melt-quenched amorphous Si$_{25.9}$Al$_6$La$_{5.6}$O$_{48.7}$N$_{13.7}$; an ML model of a learned potential; specific mass: 3.24 g cm⁻³
Sc2SiTe in R-3m, (10-17) surface; ML-r2SCAN; E$_{vac}$ − E$_F$: 4.54 eV
In$_{0.5}$Al$_{0.0625}$Ga$_{0.4375}$As/AlP$_{0.125}$As$_{0.875}$, strained to InP (001); ML-HSE06+SOC (remark: this method failed a lab check); hole barrier from the first layer into the second layer: 0.38 eV
(001) Sc$_4$Pd$_3$Al surface in Pmmm; ML-RPBE; DFT-RPBE adsorption energy E$_{ads}$ of H: -0.59 eV
ML tungsten disulfide supported on platinum ditelluride; ML-r²SCAN+rVV10; unrelaxed work of separation W$_{sep}$: 0.27 J/m^2
Gd$_2$H$_2$Br$_2$N$_2$O in P$\bar{1}$; ML-r²SCAN+rVV10; average electron effective mass: 17.2 m₀
Y$_5$Ru$_2$ in C2/c, neutral point defect Va$_{\mathrm{Y}}$, Y-rich regime; ML-r2SCAN; E$_f$: 2.54 eV
SrGeTeO$_6$(11$\bar{2}$0) on a silicon(100) substrate; ML-r²SCAN+rVV10 with HSE06 band edges; hole barrier from the film into the substrate: -3.64 eV
monolayer WSSe (Se side down) on Ca2N; ML-r²SCAN+rVV10 with HSE06 band edges (remark: this method failed a lab check); barrier height Φ$_{Bn}$: 0.48 eV
Ca$_3$SrO$_4$ in Pnma; ML-r²SCANh (remark: without LO-TO splitting); highest optical phonon frequency at Γ: 517 cm-1
melt-quenched amorphous germanium-tellurium-sulfur (8 at.% Ge, 24 at.% Te and 68 at.% S); ML-r2SCAN (remark: a learned potential made the glass); ε$_s$: 10.6
melt-quenched amorphous La$_{24.6}$Y$_8$Ta$_{5.3}$O$_{62.1}$; an ML model of a learned potential; specific mass: 6.02 g cm⁻³
CeV$_2$O$_7$ in Pa$\bar{3}$; ML-r2SCAN; shear modulus G: 21.5 GPa
V$_8$F in P$\bar{6}$m2; ML-r2SCAN; formation enthalpy: -0.37 eV atom⁻¹
amorphous Ge8Te61Si31; ML-r²SCAN+rVV10 (remark: a learned potential made the glass); elastic modulus: 19.0 GPa
V3CrIr4 in P4/mmm; ML-r2SCAN; estimated VBM–CBM gap: 0.00 eV